Properties predicted by machine learning for possibly hypothetical materials (not first-principles results).

Within ML-r2SCAN, Ti4N3 in #166 is found to have a volume-normalised absorption cross-section of a small spherical particle in water over 400–700 nm of 21.9 μm²/μm³. Yb2YTh62AlCu4 in #1 was studied in ML-r2SCAN, where its volume-normalised absorption cross-section of a small spherical particle in water over 400–700 nm equals 11.2 μm²/μm³. Within ML-r2SCAN, Ba5Sr3Hf2Al30 in I4/mcm is found to have a volume-normalised absorption cross-section of a small spherical particle in water over 400–700 nm of 11.8 μm²/μm³. Y16Zr2Ti in #156 was studied in ML-r2SCAN, where its volume-normalised absorption cross-section of a small spherical particle in water over 400–700 nm equals 18.3 μm²/μm³. Within ML-r2SCAN, ScMgOFe in #156 is found to have a volume-normalised absorption cross-section of a small spherical particle in water over 400–700 nm of 18.1 μm²/μm³. Ca6Zn3Ga4Ag2 in #166 was studied in ML-r2SCAN, where its volume-normalised absorption cross-section of a small spherical particle in water over 400–700 nm equals 21.9 μm²/μm³. Sn2AuH in P4/mmm was studied in ML-r2SCAN, where its volume-normalised absorption cross-section of a small spherical particle in water over 400–700 nm equals 9.3 μm²/μm³. Within ML-r2SCAN+rVV10, Ba2SrSn2Sb4 in C2/m is found to have a volume-normalised absorption cross-section of a small spherical particle in water over 400–700 nm of 12.2 μm²/μm³. Mg6In2Ag in P-3m1 was studied in ML-r2SCAN, where its volume-normalised absorption cross-section of a small spherical particle in water over 400–700 nm equals 7.16 μm²/μm³. Within ML-r2SCAN, MgPdZn4 in I4/mcm is found to have a volume-normalised absorption cross-section of a small spherical particle in water over 400–700 nm of 15.0 μm²/μm³. AgPdSi2 in #11 was studied in ML-r2SCAN, where its volume-normalised absorption cross-section of a small spherical particle in water over 400–700 nm equals 14.8 μm²/μm³. Within ML-r2SCAN, Al2ZnCu2Si3Ge in P312 is found to have a volume-normalised absorption cross-section of a small spherical particle in water over 400–700 nm of 8.00 μm²/μm³. YAl2B2C in I4/mmm was studied in ML-r2SCAN, where its volume-normalised absorption cross-section of a small spherical particle in water over 400–700 nm equals 16.0 μm²/μm³. Within ML-r2SCAN, CaLa2Cu in #63 is found to have a volume-normalised absorption cross-section of a small spherical particle in water over 400–700 nm of 26.0 μm²/μm³. In2B in #69 was studied in ML-r2SCAN+rVV10, where its volume-normalised absorption cross-section of a small spherical particle in water over 400–700 nm equals 7.91 μm²/μm³. GeNb3O6 in #193 was studied in ML-r2SCAN, where its volume-normalised absorption cross-section of a small spherical particle in water over 400–700 nm equals 5.66 μm²/μm³. Ba4Y2MgAs2P2 in I4/m was studied in ML-r2SCAN+rVV10, where its volume-normalised absorption cross-section of a small spherical particle in water over 400–700 nm equals 10.8 μm²/μm³. Sr2MgIrZr2 in #72 was studied in ML-r2SCAN, where its volume-normalised absorption cross-section of a small spherical particle in water over 400–700 nm equals 22.9 μm²/μm³. Within ML-r2SCAN, Sc2Zn16Al in #160 is found to have a volume-normalised absorption cross-section of a small spherical particle in water over 400–700 nm of 8.07 μm²/μm³. Al4AgBi in #12 was studied in ML-r2SCAN, where its volume-normalised absorption cross-section of a small spherical particle in water over 400–700 nm equals 7.93 μm²/μm³. Within ML-r2SCAN+rVV10, Ca2RhCu in #194 is found to have a volume-normalised absorption cross-section of a small spherical particle in water over 400–700 nm of 24.4 μm²/μm³. BaPt2Bi2 in #11 was studied in ML-r2SCAN+rVV10, where its volume-normalised absorption cross-section of a small spherical particle in water over 400–700 nm equals 19.9 μm²/μm³. Within ML-r2SCAN, ZnCd3 in #63 is found to have a volume-normalised absorption cross-section of a small spherical particle in water over 400–700 nm of 5.19 μm²/μm³. Within ML-r2SCAN, Y2MgAg4In3 in P-4m2 is found to have a volume-normalised absorption cross-section of a small spherical particle in water over 400–700 nm of 25.8 μm²/μm³.